Formula; Space group; System; Functional; Remark; Result
rhombohedral Pd3Cu4; No. 166; -; ML-r2SCAN; -; formation energy per atom -0.08 eV per atom
triclinic Ba3Sr3Sn2Ge2As8; No. 2; (0 0 1) facet, from the bulk band edges; ML-r2SCAN+rVV10; -; E_vac − E_VBM 3.65 eV
Ba2P3O9I; P-3; -; ML-HSE06; -; estimated energy gap 5.76 eV
Na2ZnGe3O8; P21; -; ML-r2SCAN; -; conduction-band effective mass 0.42 mₑ
amorphous Hf–B (87 at.% Hf and 13 at.% B, 2.424 g/cc); -; -; ML-r2SCAN+rVV10; a learned potential made the glass; energy of formation ΔEf 0.14 eV per atom
cubic KBaNbMoO6; No. 215; -; ML-r2SCAN; -; modulus of elasticity in shear 113 GPa
Ni3Ga/a-HfO2 interface, interfacial oxygen 4.5 nm⁻²; -; -; ML-r2SCAN; a learned potential made the glass; work of separation with slabs frozen at the interface geometry 2.63 J/m2
BaF2 (110) (Fm-3m) on top of Ca4Bi2O (001) (I4/mmm), coincidence cell 2; -; -; ML-r2SCAN+rVV10 with HSE06 band edges; -; VBO (BaF2 − Ca4Bi2O) -6.98 eV